Approximate values from a learned model for real and hypothetical materials.

formula  method  n-type Schottky barrier height [eV]
B-type pentoxide-type Nb2O5(110) with a TiN(001) overlayer  ML-r2SCAN+rVV10 with HSE06 band edges  0.55
rock salt-type NaCl(110) with a Ni(001) overlayer  ML-r2SCAN+rVV10 with HSE06 band edges  2.27
RuAl(110) on Ca-ended CaZrO3(010) (orthorhombic perovskite structure)  ML-r2SCAN+rVV10 with HSE06 band edges  1.92
In2O3(01−12) (corundum type) with a Fe(110) overlayer  ML-r2SCAN+rVV10 with HSE06 band edges  -0.47
Ni(111) on YOF(0001) (rhombohedral oxyfluoride structure)  ML-r2SCAN+rVV10 with HSE06 band edges  3.14
SiC(110) (zinc blende type) with a Rh(001) overlayer  ML-r2SCAN+rVV10 with HSE06 band edges  0.93
bixbyite-type Y2O3(110) with a Nb(110) overlayer  ML-r2SCAN+rVV10 with HSE06 band edges  1.54
A-type sesquioxide-type La2O3(0001) with a W(110) overlayer  ML-r2SCAN+rVV10 with HSE06 band edges  1.45
zircon-type HfSiO4(101) with a Hf(0001) overlayer  ML-r2SCAN+rVV10 with HSE06 band edges  2.57
Cu(001) on SnO(001) (litharge structure)  ML-r2SCAN+rVV10 with HSE06 band edges  -0.30
A-type sesquioxide-type La2O3(0001) with a CuPd(110) overlayer  ML-r2SCAN+rVV10 with HSE06 band edges  2.67
SiC(11−20) (4H type) with a Pd(111) overlayer  ML-r2SCAN+rVV10 with HSE06 band edges  1.77
zabuyelite-type Li2CO3(001) with a Pd(111) overlayer  ML-r2SCAN+rVV10 with HSE06 band edges  4.56
Si3N4(10−10) (β-silicon nitride type) with a Pt3Sn(111) overlayer  ML-r2SCAN+rVV10 with HSE06 band edges  4.08
Ca-ended orthorhombic perovskite-type CaTiO3(010) with a Nb(110) overlayer  ML-r2SCAN+rVV10 with HSE06 band edges  0.20
orthorhombic perovskite-type LaGaO3(010) with a Ta(110) overlayer  ML-r2SCAN+rVV10 with HSE06 band edges  1.90